{"compound": "Li11In3B4H32", "space_group": "P3m1", "method": "ML-HSE06", "estimated band gap [eV]": 5.2}
{"compound": "RuO4", "space_group": "C2/c", "method": "ML-HSE06", "estimated band gap [eV]": 3.7}
{"compound": "N15H10F2O", "space_group": "P-1", "method": "ML-HSE06", "estimated band gap [eV]": 4.3}
{"compound": "Ba2IrGaS5", "space_group": "Cmc2_1", "method": "ML-HSE06", "estimated band gap [eV]": 1.9}
{"compound": "YZn2", "space_group": "Pnma", "method": "ML-HSE06", "estimated band gap [eV]": 0.0}
{"compound": "SbSTe", "space_group": "I4/mmm", "method": "ML-GW (G0W0@r2SCAN)", "estimated band gap [eV]": 0.5}
{"compound": "Ca3NbO5", "space_group": "P-1", "method": "ML-HSE06", "estimated band gap [eV]": 1.6}
{"compound": "Zn3BrCl5", "space_group": "Pna2_1", "method": "ML-HSE06+D3", "estimated band gap [eV]": 5.1}
{"compound": "Sc5NiIn2", "space_group": "Pbam", "method": "ML-HSE06", "estimated band gap [eV]": 0.0}
{"compound": "CrP2", "space_group": "Pnnm", "method": "ML-HSE06", "estimated band gap [eV]": 0.0}
{"compound": "NaSr2Tl2SbSe5", "space_group": "P1", "method": "ML-G0W0 with spin-orbit coupling", "estimated band gap [eV]": 1.7}
{"compound": "Na2Mo2O7", "space_group": "Imma", "method": "ML-DD-r2SCANH with spin-orbit coupling", "estimated band gap [eV]": 5.2}